Surrogate-model predictions

## Ta<sub>2</sub>GaC(0001) on top of Xe(111)
ML-r2SCAN+rVV10 results
remark: this method failed a lab check: work of separation
ideal work of separation (W<sub>sep</sub>): 0.25 J/m^2

## Al(111) on top of SnSe(010) [Cmcm]
ML-r2SCAN+rVV10 results
remark: this method failed a lab check: work of separation
ideal work of separation (W<sub>sep</sub>): 0.65 J/m^2

## Fe<sub>3</sub>Al<sub>2</sub>Si<sub>4</sub>(001) on top of MgAu(100)
ML-r2SCAN+rVV10 results
ideal work of separation (W<sub>sep</sub>): 2.53 J/m^2

## CuPd(110) bonded to YB<sub>2</sub>(10−11) (aluminium diboride type)
ML-r2SCAN+rVV10 results
remark: this method has passed no lab check, and failed one on pairs that react
separation work: 3.29 J/m^2

## Ir<sub>2</sub>P(100) on top of Ir<sub>3</sub>Si(101)
ML-r2SCAN+rVV10 results
ideal work of separation (W<sub>sep</sub>): 5.07 J/m^2

## RbF(100) on top of ZnAl<sub>2</sub>Se<sub>4</sub>(100)
ML-r2SCAN+rVV10 results
ideal work of separation (W<sub>sep</sub>): 0.17 J/m^2

## LaTe(100) on top of Mg<sub>2</sub>PN<sub>3</sub>(100)
ML-r2SCAN+rVV10 results
remark: this method failed a lab check: work of separation
ideal work of separation (W<sub>sep</sub>): 0.51 J/m^2

## NbPd<sub>3</sub>(001) on top of AcCl<sub>3</sub>(10-10)
ML-r2SCAN+rVV10 results
remark: this method failed a lab check: work of separation
ideal work of separation (W<sub>sep</sub>): 0.71 J/m^2